{"compound": "NaCePuCoF10", "space_group": "R-3m", "method": "ML-HSE06", "predicted bandgap [eV]": 2.91}
{"compound": "CsRb₆NaB₂S₃Cl₂₀", "space_group": "P1̄", "system": "at 300 K", "method": "ML-r2SCAN+rVV10", "phonon thermal conductivity of the isotopically pure crystal [W m⁻¹ K⁻¹]": 0.34}
{"compound": "Ni₂PtCu", "space_group": "I4̄m2", "method": "ML-r2SCAN", "unscreened plasma frequency [eV]": 5.56}
{"compound": "Ca₂Ti₃CoGe₃Pd₁₁(202̄1) surface", "space_group": "P6₃mc", "method": "ML-r2SCAN", "specific surface energy [J/m^2]": 1.46}
{"compound": "rhombohedral cadmium cyanamide (011̄2) on top of cubic SrN₂O₆(100)", "method": "ML-r2SCAN+rVV10", "remark": "this method failed a lab check", "work of separation W_sep [J/m^2]": 0.39}
{"compound": "Ni₄Sb₁₂Ir₂Pd", "space_group": "I4", "method": "ML-r2SCAN+rVV10", "bulk elastic modulus [GPa]": 115}
{"compound": "Au2NCl", "space_group": "P-3m1", "method": "ML-r2SCAN+D4", "modulus of elasticity in shear [GPa]": 11.7}
{"compound": "Ba₂Sr₂BeO₅", "space_group": "Cc", "method": "ML-r2SCAN+U", "enthalpy of formation [eV per atom]": -2.92}
{"compound": "O2CrAl", "space_group": "Fm-3m", "system": "(111) surface", "method": "ML-r2SCAN", "workfunction [eV]": 4.08}
{"compound": "Cr₄Ni₂GeTe₁₁", "space_group": "I4/mmm", "method": "ML-r2SCAN", "unscreened plasma frequency [eV]": 2.58}
{"compound": "a-ZrO₂ with a V₃Al metal gate", "method": "ML-r2SCAN", "remark": "a learned potential made the glass; this method failed a lab check", "effective work function of the metal on the dielectric [eV]": 3.90}
{"compound": "epsilon-In₂S₃", "system": "interstitial Ag atom, in the growth that favours it most", "method": "ML-r2SCAN with HSE06 band edges", "remark": "further charges may be stable", "midgap formation energy [eV]": -0.04}
{"compound": "BaMg(SeO₄)₂", "space_group": "R3̄", "method": "ML-r2SCAN", "predicted bandgap [eV]": 4.64}
{"compound": "Al₂O₃-ZrO₂-HfO₂ glass (35 mol% ZrO₂ and 25.2 mol% HfO₂, balance Al₂O₃)", "method": "ML-r2SCAN+rVV10", "remark": "a learned potential made the glass", "formation energy per atom [eV per atom]": -3.44}
{"compound": "Al₂O₃-MgO-SiO₂ glass (30.7 mol% Al₂O₃ and 11.8 mol% SiO₂, balance MgO)", "method": "ML-r2SCAN", "remark": "a learned potential made the glass", "predicted gap with tail states [eV]": 3.82}
{"compound": "a-HfO₂ with a Ta₃Be metal gate", "method": "ML-r2SCAN", "remark": "a learned potential made the glass", "W_sep (unrelaxed) [J/m^2]": 3.37}
{"compound": "Rb₃Se₂S", "space_group": "P6̄2m", "system": "As replacing Se", "method": "an ML model of the study of a defect (r2SCAN+rVV10, against HSE06's band edges)", "remark": "further charges may be stable", "ΔEf of the defect at midgap under optimal growth conditions for its formation [eV]": 1.92}
{"compound": "BaCa2Hf3O9", "space_group": "P-1", "method": "ML-r2SCAN+rVV10", "modulus of elasticity in shear [GPa]": 83}
{"compound": "InSiP", "space_group": "P3m1", "system": "Si vacancy", "method": "ML-DD-RSH-CAM", "remark": "further charges may be stable", "(0/-) thermodynamic transition level above the valence band edge [eV]": 0.78}
{"compound": "BaMgAsF", "space_group": "P4/nmm", "system": "K on Ba's site", "method": "ML-r2SCAN with HSE06 band edges", "remark": "further charges may be stable", "(0/-) thermodynamic transition level above the valence band edge [eV]": 0.07}
{"compound": "a-ZrO₂ with a BaRu metal gate, with 2 interfacial O atoms per nm²", "method": "ML-r2SCAN", "remark": "a learned potential made the glass; this method failed a lab check", "effective work function of the metal on the dielectric [eV]": 3.46}
{"compound": "Mg₂Pt₃Sb(0001) surface", "space_group": "R3̄m", "method": "ML-r2SCAN", "specific surface energy [J/m^2]": 0.81}
{"compound": "LiCuNb2O6", "space_group": "R3", "method": "ML-r2SCAN", "modulus of elasticity in shear [GPa]": 45.9}
{"compound": "Pa₂Te₃CO₁₅", "space_group": "P4₂/m", "system": "N replacing O", "method": "ML-HSE06", "remark": "further charges may be stable", "(0/-) thermodynamic transition level above the valence band edge [eV]": 2.03}
{"compound": "magnesium/AlGaN₂(101̄0) interface", "method": "ML-r2SCAN", "γ_int [J/m^2]": 0.11}
{"compound": "Hf", "space_group": "P6₃/mmc", "system": "dilute Si dopant", "method": "ML-r2SCAN", "solution energy E_sol (elemental solute reference) [eV]": -0.59}
{"compound": "CaYN4", "space_group": "I41/amd", "method": "ML-r2SCAN", "predicted bandgap [eV]": 0.00}
{"compound": "Y₄Co₃Ni", "space_group": "Cc", "method": "ML-r2SCAN", "electron-phonon resistivity at 300 K [μΩ·cm]": 103}
{"compound": "Cs4Lu4Cr7MoO32", "space_group": "P-1", "method": "ML-r2SCAN", "hole effective mass mp* [mₑ]": 20.8}
{"compound": "Sr₂Pd₃Sn", "space_group": "R3̄m", "method": "ML-r2SCAN", "bulk elastic modulus [GPa]": 78}
{"compound": "B₃N₄H₃", "space_group": "Cmc2₁", "method": "ML-HSEsol", "static relative permittivity": 5.06}
{"compound": "RbDyS₂", "space_group": "R3̄m", "system": "Cl replacing S", "method": "ML-r2SCAN+rVV10 with HSE06 band edges", "remark": "further charges may be stable; 4f levels left out", "(0/-) thermodynamic transition level above the valence band edge [eV]": 3.42}